Estimates, from a fitted model

ML-estimated high-frequency dielectric constant:
BaIn2B2S7 = 5.3
Na2CePdCl7 = 2.92
Ag2CdSnO4 = 4.65
Sn0.6In0.4N = 8.6
Be5Cd3Sn8Sb16 = 16.0
Y0.2Sc0.8N = 9.0
Ca2FeTeO6 = 4.33
P4/n NbS(AsS4) = 7.0
FeHgF5 = 2.71
HgCd3S4 = 5.7
Sr2PO4 = 3.07
Sr2BeSb2 = 9.3
CoLa2O6Sc = 4.97
In2CuS4 = 7.8
BaTi4(AsO4)6 = 3.71
Al2MnCoO6 = 4.55
Ba2Cu(ClO)2 = 4.36
Re3Ni2O8 = 6.0
BaSiAg2Se4 = 6.4
Al0.75Ga0.25P = 7.7
Cmcm SmBr1.8Cl1.2 = 4.03
SrFe4Cl2O14 = 3.85
Cs2LiAlP2 = 5.9
SrFe4P12 = 19.4